Estimated by a model fitted to DFT

Q: What does estimated HSE06 give for a nearest-neighbor pair of interstitial Na and a Na atom at an interstitial site in diamond?
A: The complex binding energy for total charge +2 is -0.9 eV.

Q: What does ML-HSE06 give for a defect pair of a silicon vacancy defect and the vanadium interstitial in zinc blende SiGe (F-43m) (alloy in an ordered configuration)?
A: The binding energy (positive if they attract) (Fermi level at mid-gap) is 2.35 eV.

Task: estimate the ML-predicted HSE06 result for the Mn_Sn substitutional defect paired with Sb on the Sn sublattice at nearest-neighbour distance in rutile SnO2.
Answer: fixed-charge binding energy (q = +3) -0.62 eV

Task: estimate the ML-predicted HSE06 result for the Cu_i-F_i complex in diamond cubic Si.
Answer: charge-conserving binding energy for Cu_i(+1) + F_i(+1) → Cu_i–F_i(+2) -0.2 eV

Q: What does surrogate HSE06 give for the first-neighbour pair formed by an extra Na atom between lattice sites and Ti occupying one Hf site in m-HfO2?
A: The binding energy when E_F lies at the host's own trapped hole's level is 0.31 eV.

Task: estimate the ML-estimated HSE06 result for interstitial Cr directly beside the Sb-on-Zr substitution in monoclinic ZrO2.
Answer: binding energy with pair and constituents neutral 1.36 eV

Q: What does estimated HSE06 give for Mg on Si's site next to interstitial Li in Si2N2O (Cmc21)?
A: The fixed-charge binding energy for Mg_Si(-1) + Li_i(+1) → Mg_Si–Li_i(0) is 1.43 eV.

Task: estimate the ML-predicted HSE06 result for N substituting for O as a nearest neighbour of Na at an interstitial site in θ-Al2O3.
Answer: pair binding energy (N_O(-1) + Na_i(+1) → N_O–Na_i(0)) 0.84 eV

Task: estimate the estimated HSE06 result for As on Al's site next to Hf on Al's site in wurtzite AlN (P63mc).
Answer: binding energy (positive if they attract) (As_Al(-2) + Hf_Al(+1) → As_Al–Hf_Al(-1)) 1.89 eV

Q: What does estimated HSE06 give for the 1NN complex of the Zr-on-Zn substitution with Si at a site normally held by Zn in wurtzite ZnO?
A: The binding energy evaluated at the valence band's top is -1.65 eV.

Q: What does ML-HSE06 give for a B_Si substitution next to Ni at a Hf site in hafnon, HfSiO4?
A: The binding energy with the Fermi level at the valence band's top is 0.46 eV.

Q: What does estimated HSE06 give for the nearest-neighbour pair of the Re-on-Al substitution and the Si-on-Al substitution in rhombohedral perovskite LaAlO3?
A: The binding energy of the complex formed via Re_Al(+1) + Si_Al(+1) → Re_Al–Si_Al(+2) is -0.05 eV.